ML-r²SCAN+U predicts that orthorhombic Ni2PtO4 (Cmmm, #65) has an elastic shear modulus of 71 GPa.

ML-r²SCAN+rVV10 gives rhombohedral BaCaIrGa (R3m, #160) an elastic shear modulus of 8 GPa.

ML-r²SCAN+rVV10 gives cubic Ti3In (Pm-3m, #221) an elastic shear modulus of 61 GPa.

ML-r²SCAN+rVV10 gives Tl14Zn7In2Ge7S31 (C2/c) an elastic shear modulus of 13 GPa.

ML-r2SCAN gives monoclinic Ag2O2 (C2, #5) an elastic shear modulus of 19 GPa.

ML-r2SCAN predicts that monoclinic Ba2Ir2In3 (C2/m, #12) has an elastic shear modulus of 27 GPa.

ML-PBEsol predicts that Sr2MgAlN3 (C2/c) has an elastic shear modulus of 51 GPa.

ML-r²SCAN+U gives cubic perovskite PbMnO3 an elastic shear modulus of 90 GPa.

ML-r²SCAN+rVV10 gives orthorhombic C30H40CoN6 (Ima2, #46) an elastic shear modulus of 5 GPa.

ML-r2SCAN predicts that rhombohedral Y5In9 (R-3m, #166) has an elastic shear modulus of 32 GPa.

ML-r²SCAN+U gives double perovskite LiLa2NbO6 an elastic shear modulus of 56 GPa.

ML-r²SCAN+rVV10 gives orthorhombic Rb2LuScO4 (Pbcn, #60) an elastic shear modulus of 58 GPa.